Estimates from a network trained on simulations (not simulated directly)

According to ML-r2SCAN meta-GGA, K4Ba3Hg3B2O11 [#2] (at 300 K) has a four phonon percent of heat carrying phonons scattering of 17.5.